Surrogate-model predictions

α-quartz SiO2, Ag at the Si position adjacent to an interstitial C atom by estimated HSE06 (remark: shallow levels aren't counted) → E_c − ε(-/2-) 3.13 eV
AlN, N-vacancy-assisted migration of N-site Si, neutral charge state by estimated HSE06 → migration barrier 5.04 eV
ordered Hf0.5Zr0.5O2 in Pc, Sc at the Zr position adjacent to an interstitial Na atom, an ordered alloy by ML-estimated HSE06 (remark: shallow levels aren't counted) → ε(0/2-) − E_v 5.48 eV
α-quartz GeO2, Ca at the Ge position adjacent to an interstitial H atom by estimated HSE06 → binding energy E_b for Ca_Ge^{2-} + H_i^{+} -> (Ca_Ge-H_i)^{-} (isolated defects minus complex) 2.57 eV
ZnO, Mg at the Zn position adjacent to an interstitial N atom by estimated HSE06 (remark: shallow levels aren't counted) → ε(2+/+) − E_v 0.41 eV
monoclinic HfO2 in P21/c, interstitial Ni next to interstitial O by estimated HSE06 → binding energy E_b for Ni_i^{3+} + O_i^{0} -> (Ni_i-O_i)^{3+} (isolated defects minus complex) 0.29 eV
α-Al2O3 in R-3c, Na on Al's site next to Te on O's site by estimated HSE06 (remark: shallow levels aren't counted) → ε(0/-) − E_v 2.83 eV
LiTaO3 in R3c, Si migration by the interstitial mechanism, rhombohedral, charge +4 by surrogate r2SCAN → migration barrier 2.73 eV
diamond cubic Si in Fd-3m, Te on Si's site next to interstitial Co by ML-predicted HSE06 (remark: shallow levels aren't counted) → ε(3+/2+) − E_v 0.13 eV
monoclinic ZrO2, Fe at the Zr position adjacent to La at the Zr position by ML-HSE06 (remark: shallow levels aren't counted) → ε(2+/+) − E_v 0.2 eV
C-type Y2O3, interstitial F atom adjacent to an interstitial Fe atom by ML-HSE06 → binding energy E_b for F_i^{-} + Fe_i^{0} -> (F_i-Fe_i)^{-} (isolated defects minus complex) 0.25 eV
rhombohedral perovskite LaAlO3, Cl at the O position adjacent to Se at the O position by surrogate HSE06 (remark: shallow levels aren't counted) → ε(5+/3+) − E_v 0.54 eV
zinc-blende BAs, N_i migration, neutral charge state by ML-predicted HSE06 → migration barrier 1.55 eV
cubic CeO2, Cl at the O position adjacent to an interstitial Cl atom by surrogate HSE06 (remark: shallow levels aren't counted) → E_c − ε(2+/+) 1.09 eV
anatase TiO2 in I41/amd, Hf on Ti's site next to interstitial Cu by ML-predicted HSE06 → binding energy E_b for neutral defects (isolated defects minus complex) -0.05 eV
MgO, Se at the O position adjacent to a Mg-site vacancy by estimated HSE06 (remark: shallow levels aren't counted) → ε(+/0) − E_v 1.75 eV
InP, P on the In site adjacent to an interstitial Mn atom by ML-predicted HSE06 (remark: shallow levels aren't counted) → ε(+/0) − E_v 1.14 eV
zinc-blende ZnS in F-43m, As on Zn's site next to interstitial Ni by surrogate HSE06 → binding energy E_b for Fermi energy at mid-gap (isolated defects minus complex) 0.44 eV
sinoite (Si2N2O), Mg at the Si position adjacent to Zn at the Si position by estimated HSE06 → binding energy E_b for Mg_Si^{2-} + Zn_Si^{-} -> (Mg_Si-Zn_Si)^{3-} (isolated defects minus complex) -0.84 eV
Ge, Ta_i migration, neutral charge state by estimated HSE06 → migration barrier 1.88 eV
rutile SnO2 in P42/mnm, Zn on Sn's site next to Zr on Sn's site by ML-HSE06 → binding energy E_b for Zn_Sn^{+} + Zr_Sn^{+} -> (Zn_Sn-Zr_Sn)^{2+} (isolated defects minus complex) 0.32 eV
monoclinic Ga2O3, C at the Ga position adjacent to Zr at the Ga position by ML-estimated HSE06 (remark: shallow levels aren't counted) → ε(2+/0) − E_v 3.97 eV
GaN, Zr at the Ga position adjacent to interstitial Ga by estimated HSE06 (remark: shallow levels aren't counted) → ε(+/0) − E_v 2.83 eV
C in Fd-3m, interstitial Li next to interstitial Ni by ML-predicted HSE06 (remark: shallow levels aren't counted) → E_c − ε(2+/+) 4.55 eV